These calculated values have been blurred a little, so none is exact.

[approximate r2SCAN (VASP, relaxed)] The E$_{seg}$ (bulk → site) for substitutional B on Si site 1 of plane 4, with 4 Si nearest neighbors, in sample 3 of an amorphous Co$_{0.50}$Si$_{0.50}$ contact to Si is -0.4 eV.
Approximate HSE06 + spin-orbit coupling E$_{seg}$ (bulk → site) for B substituting for Si on the film side of the a-Ti$_{0.33}$(Si,Ge)0.67/Si$_{0.5}$Ge$_{0.5}$ contact (site 2, coordinated to 2 Ti, 3 Ge and 1 Si, sample 3): -0.61 eV.
Approximate r2SCAN (VASP, relaxed, spin orbit: False) E$_{seg}$ (bulk → site) for substitutional Sb on Si site 1 of plane 4, with 4 Si nearest neighbors, in sample 14 of an amorphous Ti$_{0.50}$Si$_{0.50}$ contact to Si: about -0.29 eV.
The approximate HSE06 + spin-orbit coupling E$_{seg}$ (bulk → site) for interstitial Sb in the amorphous film of an a-Ti$_{0.50}$(Si,Ge)0.50/Si$_{0.5}$Ge$_{0.5}$ contact (site 3, 4 Ti, 3 Ge and 3 Si neighbors, sample 17) is -1.90 eV.
With approximate HSE06 + spin-orbit coupling, the E$_{seg}$ (bulk → site) for Al for Si in plane 3 (site 1, with 3 Ge and 1 Si as neighbours) at a contact of amorphous Ti0.50(Si,Ge)0.50 on Si0.5Ge0.5, wide sample 7 is -0.5 eV.
Estimated E$_{seg}$ (bulk → site) for the C-doped a-Ti$_{0.50}$(Si,Ge)0.50 contact on Si$_{0.5}$Ge$_{0.5}$ (sample 17, dopant on Ge site 1 in the film, coordination 3 Ge + 1 Si) (approximate HSE06 + spin-orbit coupling): about 0.1 eV.
The E$_{seg}$ (bulk → site) obtained with approximate HSE06 + spin-orbit coupling for In for Si in plane 2 (site 2, with 2 Ge and 2 Si as neighbours) at a contact of amorphous Ni0.50(Si,Ge)0.50 on Si0.5Ge0.5, sample 1 is -0.9 eV.
The approximate HSE06 + spin-orbit coupling E$_{seg}$ (bulk → site) for an amorphous Ti$_{0.50}$Si$_{0.50}$ contact on Si (sample 22) with P at void site 3 of the film, next to 1 Ti and 6 Si atoms is -0.41 eV.
As for a-Ti$_{0.50}$(Si,Ge)0.50/Si$_{0.5}$Ge$_{0.5}$ (contact sample 7, dopant: As on Ge, plane 1, site 2, NN: 2 Ge, 2 Si), the E$_{seg}$ (bulk → site) with approximate HSE06 + spin-orbit coupling (Ansatz) comes out at -0.66 eV.
Question: For P_Si at the a-Ti$_{0.50}$Si$_{0.50}$/Si interface (wide sample 6, layer 1, site 5, nearest neighbors: 1 Ti, 4 Si), what is the E$_{seg}$ (bulk → site) in approximate r2SCAN (VASP, relaxed, force limit: 0.01)? Answer: -0.38 eV.
For the Sb dopant occupying Si site 3 in plane 2 of an amorphous Ti$_{0.50}$Si$_{0.50}$ contact to Si (2 Ti and 3 Si nearest neighbors, sample 23), the approximate r2SCAN (VASP, relaxed) E$_{seg}$ (bulk → site) is -0.62 eV.
If you need the E$_{seg}$ (bulk → site) for substitutional P on Si site 1 of plane 4, with 4 Si nearest neighbors, in sample 2 of an amorphous Co$_{0.50}$Si$_{0.50}$ contact to Si, approximate r2SCAN (VASP, relaxed) gives about -0.69 eV.
This section concerns the P dopant occupying Si site 3 in plane 1 of an amorphous Ti$_{0.50}$Si$_{0.50}$ contact to Si (4 Ti and 2 Si nearest neighbors, sample 7), whose E$_{seg}$ (bulk → site) in approximate r2SCAN (VASP, relaxed) is about -1.02 eV.
For a system consisting of C for Ge in the film (site 1, with 4 Ge as neighbours) at a contact of amorphous Ni0.50Ge0.50 on Ge, sample 1, the approximate r2SCAN (VASP, relaxed) E$_{seg}$ (bulk → site) is -0.08 eV.
Based on approximate HSE06 + spin-orbit coupling, the E$_{seg}$ (bulk → site) for the Se-doped a-Ti$_{0.50}$(Si,Ge)0.50/Si$_{0.5}$Ge$_{0.5}$ contact (wide-cell sample 3, dopant on Ge site 5 in plane 4, with 1 Ge and 3 Si neighbors) is estimated at -1.33 eV.
